Estimates for ideal, clean interfaces

Compound	Method	Remark	Work of separation W_sep [J m-2]
cubic YZn(110) deposited on hexagonal ZrTe(10-10)	ML-r²SCAN+rVV10	-	1.42
orthorhombic Ru₂Si(100) deposited on rhombohedral RbDyS₂(10-11)	ML-r²SCAN+rVV10	this method failed a lab check: work of separation	1.49
orthorhombic Rb₂S₃(100) deposited on rhombohedral LaAlO₃(11-20)	ML-r²SCAN+rVV10	-	0.77
Pm-3m LaSn3(110) on R-3m RbErO2(10-14)	ML-r²SCAN+rVV10	this method failed a lab check: work of separation	0.83
cubic BN(110) deposited on tetragonal BaWO₄(101)	ML-r²SCAN+rVV10	-	0.63
cubic TiTc(100) deposited on cubic Co₂MnSn(111)	ML-r²SCAN+rVV10	-	5.31
cubic Al(100) deposited on hexagonal NbAu₂(10-10)	ML-r²SCAN+rVV10	-	3.96
trigonal NiTe₂(0001) deposited on cubic LiBr(110)	ML-r²SCAN+rVV10	this method failed a lab check: work of separation	0.21
cubic ZnCr₂O₄(100) deposited on hexagonal LaSeF(10-10)	ML-r²SCAN+rVV10	-	1.51
P-6m2 TaN(11-20) on Pca21 ZrO2(210)	ML-r²SCAN+rVV10	this method failed a lab check: work of separation	2.33
cubic Cs(100) deposited on cubic HoMg(100)	ML-r²SCAN+rVV10	-	0.57
orthorhombic ScGe(001) deposited on orthorhombic TiSi(210)	ML-r²SCAN+rVV10	-	2.04